ML-r2SCAN predicts that Ba3NiNb2O9 (barium nickel niobium oxide) (P-3m1, trigonal) has a K_0 of 151 GPa.

ML-r2SCAN gives Fe74Co16Ta10 amorphous alloy (remark: a learned potential made the glass; the modulus is about 15% above a fully relaxed glass's) a Young's modulus of 155 GPa.